Estimates for ideal, clean interfaces

compound, theory, remark, work of separation (WoS) [J/m²]
VRh3(100) [Pm-3m]/NbFeSb(100) [F-43m] interface, ML-estimated r2SCAN+rVV10, this method failed a lab check: work of separation, 4.3
Cu3Au(111) [Pm-3m]/B6O(10-11) [R-3m] interface, ML-estimated r2SCAN+rVV10, this method failed a lab check: work of separation, 2.8
SrMg2N2(0001) [P-3m1]/BiOF(001) [P4/nmm] interface, ML-estimated r2SCAN+rVV10, -, 0.7
Ba3SiO5(112) [I4/mcm]/Ba2OTe(001) [P4/nmm] interface, ML-estimated r2SCAN+rVV10, -, 0.4